Rough figures, taken from calculations and perturbed at random

According to approximate HSE06, the 1NN complex of the O_N substitutional defect with the V_B defect in c-BN has a binding energy of the complex formed via O_N(+1) + v_B(0) → O_N–v_B(+1) of 1.72 eV.

According to approximate HSE06, a complex of an interstitial Cl atom and Ge occupying one Si site at nearest-neighbour separation in diamond cubic Si has a binding energy with pair and constituents neutral of -0.03 eV.